Estimated by a model fitted to DFT

Calculations on interstitial Ga next to interstitial Li in beta-Ga2O3 with surrogate HSE06 (remark: shallow levels aren't counted) yield a E_C − ε(+2/0) of 0.05 eV.